Surrogate-model predictions

* Im-3m Li (110) grown on Pm-3m ScRh3 (100): ML-estimated r²SCAN+rVV10 work per unit area to separate the interface into two free surfaces 3.18 J/m^2
* Cmc21 MoP2(021) on Fm-3m NiSi2(111): ML-estimated r²SCAN+rVV10 work per unit area to separate the interface into two free surfaces 1.99 J/m^2
* P63/mmc Ho (0001) grown on Fm-3m Ir (100): ML-estimated r²SCAN+rVV10 work per unit area to separate the interface into two free surfaces 5.37 J/m^2
* I4/mmm NbGa3 (112) grown on Pm-3m CsCl (100): ML-estimated r²SCAN+rVV10 (remark: this method failed a lab check: work of separation) work per unit area to separate the interface into two free surfaces 0.54 J/m^2
* Pm-3m BaMoO3 (100) grown on Fm-3m Na2Se (110): ML-estimated r²SCAN+rVV10 (remark: this method failed a lab check: work of separation) work per unit area to separate the interface into two free surfaces 0.9 J/m^2
* I4mm Pb2ZrTiO6 (110) [perovskite (100)] grown on I4/mmm K2MgH4 (001): ML-estimated r²SCAN+rVV10 work per unit area to separate the interface into two free surfaces 1.55 J/m^2
* Sc (0001) coating on BN (0001) (layered boron nitride type): ML-estimated r²SCAN+rVV10 (remark: this method failed its lab check) reversible work per unit area to separate the interface into two free surfaces 0.39 J/m^2
* P-6m2 LiPd (0001) grown on R-3c AlF3 (10-14): ML-estimated r²SCAN+rVV10 (remark: this method failed a lab check: work of separation) work per unit area to separate the interface into two free surfaces 1.36 J/m^2
* P63/mmc PtSb (10-11) grown on P63mc CdS (10-10): ML-estimated r²SCAN+rVV10 (remark: this method failed a lab check: work of separation) work per unit area to separate the interface into two free surfaces 1.16 J/m^2
* P4/nmm HfSiS (001) grown on Cmcm ZrSi2 (010): ML-estimated r²SCAN+rVV10 work per unit area to separate the interface into two free surfaces 2.4 J/m^2
* P63/mmc V2GaC (0001) grown on P4/mmm Sr2Nb5O9 (001): ML-estimated r²SCAN+rVV10 work per unit area to separate the interface into two free surfaces 2.31 J/m^2
* P42/mnm IrO2(101) on P63/mmc Cd(10-10): ML-estimated r²SCAN+rVV10 work per unit area to separate the interface into two free surfaces 1.91 J/m^2
* Ag(111) on MgB-ended MgB2(10−14) (aluminium diboride structure): ML-estimated r²SCAN+rVV10 (remark: this method has passed no lab check, and failed one on pairs that react) reversible work per unit area to separate the interface into two free surfaces 1.95 J/m^2
* Pm-3m TiRu(111) on R-3 ZnTiO3(0001): ML-estimated r²SCAN+rVV10 (remark: this method failed a lab check: work of separation) work per unit area to separate the interface into two free surfaces 2.58 J/m^2
* Fm-3m Rb2O(111) on R-3m RbHoS2(0001): ML-estimated r²SCAN+rVV10 work per unit area to separate the interface into two free surfaces 0.6 J/m^2
* Pm-3m Ni3Si (100) grown on I4/mmm Hf3Te2 (001): ML-estimated r²SCAN+rVV10 work per unit area to separate the interface into two free surfaces 1.76 J/m^2